Estimates for ideal, clean interfaces

Calculations on the P4₂/mnm IrO₂(110)/P4₁32 Mo₃Al₂C(100) interface with ML-r2SCAN+rVV10 yield a work of separation of 4 J/m2.

Calculations on the I4₁md TaAs(103)/P6₃/mmc BaAgP(112̄0) interface with ML-r2SCAN+rVV10 (remark: this method failed a lab check: work of separation) yield a work of separation of 1.3 J/m2.

With ML-r2SCAN+rVV10, we obtain for the P4/mmm TaRu(101)/P3̄m1 Ti₂O(0001) interface a work of separation of 4.8 J/m2.

Calculations on the P6₃/mmc NbSe₂(0001)/Pm3̄m HoHg(111) interface with ML-r2SCAN+rVV10 yield a work of separation of 2.3 J/m2.

Calculations on the Fm3̄m Ac(111)/Fm3̄m K₂PtCl₆(111) interface with ML-r2SCAN+rVV10 (remark: this method failed a lab check: work of separation) yield a work of separation of 3 J/m2.

With ML-r2SCAN+rVV10, we obtain for the Cmcm ScGe(111)/Ibam SiS₂(110) interface (remark: this method failed a lab check: work of separation) a work of separation of 0.4 J/m2.

Calculations on the F4̄3m CdS(110)/Pm3̄m BaZrO₃(100) interface with ML-r2SCAN+rVV10 yield a work of separation of 0.7 J/m2.

Calculations on Pmmn TaNi3(010) on F-43m GaN(110) with ML-r2SCAN+rVV10 (remark: this method failed a lab check: work of separation) yield a work of separation of 3.5 J/m2.